Estimates, from a fitted model

For each compound: ML-estimated melting point [kelvin]; ML-estimated θ_D [K]; ML-estimated energy of formation [eV/atom]
Fe2K3SbP2 = 1102 227 -0.49
Au2Hf = 2014 214 -0.60
In2NCl3 (C2/m) = 851 203 -1.0
CoGe2 = 1150 397 -0.14
Li2HgSe4Si = 1024 210 -0.8
Pr2Pd3S2 = 1560 230 -1.4
Ni2Ge = 1310 339 -0.31
Sn0.02Ge1.59Bi1.92Te5 = 806 162 -0.21
SrCa3F8 = 1548 460 -4.2
PrB3 = 2799 588 -0.55
Si3Sb2O9 = 1194 408 -2.5
Pd2Sc = 1734 289 -0.8
Na8NdO6 = 1379 451 -1.9
K0.69Cs0.31Cl = 951 190 -2.3
AgNH2 (Fddd) = 506 219 0.08
PrK3Br6 = 914 145 -2.1